# Predictions of a model fitted to DFT for materials that may not exist (not calculations)

At the ML-r²SCAN+rVV10 with HSE06 band edges level, a Fe atom occupying an Er lattice site in MgEr₂Se₄ spinel (in the growth environment that most promotes this defect) (remark: further charges may be stable) shows a formation energy with Fermi level in mid gap of 1.01 eV.

According to ML-r²SCAN with HSE06 band edges, an Y atom occupying an O lattice site in WV₂O₈ (Cm) (in the growth environment that most promotes this defect) (remark: further charges may be stable) has a formation energy with Fermi level in mid gap of 0.53 eV.